Estimates for ideal, clean interfaces

Co2MnSn(111) covered by ZrRh3(111); estimated r2SCAN+rVV10; work of separation 4.3 J/m²
Fm-3m Ag(100) on P63/mmc Ti(0001); estimated r2SCAN+rVV10; work of separation 3.1 J/m²
hafnium dihydride (101) covered by Nb2B3(010); estimated r2SCAN+rVV10; work of separation 3.1 J/m²
I4/mcm Co2B(110) on Pm-3m HoHg(110); estimated r2SCAN+rVV10; work of separation 3.4 J/m²
indium(101) covered by AuSn(10-10); estimated r2SCAN+rVV10; work of separation 1.1 J/m²
Zn2PN3(100) covered by cadmium diphosphide (100); estimated r2SCAN+rVV10; work of separation 1 J/m²
tungsten(110)–lead tungstate (001) (scheelite type) interface; estimated r2SCAN+rVV10 (remark: this method failed a lab check: a work of adhesion's change between two substrates); work of separation 1.4 J/m²
I4/mmm TiAl3(112) on P4/mmm TiAl(101); estimated r2SCAN+rVV10; work of separation 3.9 J/m²
Pm-3n Nb3Pt(110) on C2221 Y3TaO7(010); estimated r2SCAN+rVV10 (remark: this method failed a lab check: work of separation); work of separation 2.6 J/m²
Ba2ZrS4(001) covered by ruthenium diantimonide (101); estimated r2SCAN+rVV10; work of separation 0.9 J/m²
gold(100) covered by Hf2Ge(112); estimated r2SCAN+rVV10; work of separation 3.8 J/m²
P42/mmc PtS(112) on P-3m1 SrMg2Sb2(0001); estimated r2SCAN+rVV10; work of separation 2.1 J/m²
TaRu(101) covered by palladium diarsenide (100); estimated r2SCAN+rVV10; work of separation 3.1 J/m²
titanium monosilicide (001) covered by lanthanum tristannide (110); estimated r2SCAN+rVV10; work of separation 2 J/m²
Pm-3m HfRu(110) on R-3c GaBO3(10-11); estimated r2SCAN+rVV10 (remark: this method failed a lab check: work of separation); work of separation 2.5 J/m²
Pm-3m YZn(111) on Fd-3m LuIr2(111); estimated r2SCAN+rVV10; work of separation 4.8 J/m²
Pnma IrSi(010) on Fm-3m LaH2(110); estimated r2SCAN+rVV10; work of separation 2 J/m²
tin selenide (100) [Pnma] covered by NbRuSb(110); estimated r2SCAN+rVV10; work of separation 1.3 J/m²
titanium monoselenide (10-10) covered by SmRh(110); estimated r2SCAN+rVV10; work of separation 1.9 J/m²
potassium(110)–iridium oxide (110) (rutile type) interface; estimated r2SCAN+rVV10 (remark: this method has passed no lab check, and failed one on pairs that react); work of separation 1.7 J/m²
Ba5Ta4O15(0001) covered by ruthenium diphosphide (010); estimated r2SCAN+rVV10; work of separation 0.4 J/m²
Im-3m Fe(100) on Im-3m Li(111); estimated r2SCAN+rVV10; work of separation 2.3 J/m²
InSiTe3(0001) covered by magnesium chloride (0001); estimated r2SCAN+rVV10; work of separation 0.2 J/m²
LuRh2(110) covered by silver(110); estimated r2SCAN+rVV10; work of separation 3.1 J/m²
beryllium telluride (110) covered by nickel germanide (101); estimated r2SCAN+rVV10 (remark: this method failed a lab check: work of separation); work of separation 1 J/m²
Pnnm Zr2Se(100) on P63/mcm Ti5Si3(10-11); estimated r2SCAN+rVV10; work of separation 2.4 J/m²
Pa-3 PdSb2(100) on Im-3m Ta(100); estimated r2SCAN+rVV10; work of separation 3 J/m²
dicalcium silicide (001) covered by HgIn(01-12); estimated r2SCAN+rVV10 (remark: this method failed a lab check: work of separation); work of separation 1.4 J/m²
pentamolybdenum trisilicide (101) covered by tantalum diantimonide (20-1); estimated r2SCAN+rVV10; work of separation 2.4 J/m²
SiGe(110) covered by Bi2TeO5(100); estimated r2SCAN+rVV10; work of separation 1.2 J/m²
Ba2ZrS4(001) covered by beryllium sulfide (110); estimated r2SCAN+rVV10; work of separation 0.7 J/m²
Fm-3m PbS(110) on F-43m BeS(110); estimated r2SCAN+rVV10; work of separation 0.4 J/m²